ML estimates for possibly hypothetical materials (not calculations):

Calculations on the IrSn/HfO₂ interface, with 7 O/nm² at the interface with ML-r2SCAN meta-GGA (remark: a learned potential made the glass; this method failed a lab check) yield an effective metal work function of 5.10 eV.